Machine-learning estimates:

## Cs4ScMn4Co3O12 in P3m1
ML-r²SCAN+U results
m_h: 11 m0

## Zr(SeO3)(SeO4) in P21/c
ML-r²SCAN results
m_h: 8 m0

## Na3LiU4Cr4O24 in P1
ML-r²SCAN+U results
m_h: 17 m0

## Ni(OH)Cl in P63mc
ML-r²SCAN+U+rVV10 results
m_h: 2.5 m0

## K4CdSi2S7 in Cc
ML-r²SCAN results
m_h: 5 m0

## BiSnSbO6 in P-31c
ML-r²SCAN results
m_h: 0.7 m0

## C10H18Au2Sn in Pmm2
ML-r²SCAN+rVV10 results
m_h: 1.3 m0

## Cs8TcRu3Br24 (cesium technetium ruthenium bromide) in Fm-3m
ML-r²SCAN+rVV10 results
m_h: 6 m0

## Ho3NS3 in I-4
ML-r²SCAN results
m_h: 1.1 m0

## Hg3MgFe2O7 in P4mm
ML-r²SCAN+U results
m_h: 1.7 m0

## C8H22I6N2Pb in Cm
ML-r²SCAN+rVV10 results
m_h: 0.7 m0

## C13H12ClY3O4 in C2/c
ML-r²SCAN+rVV10 results
m_h: 6 m0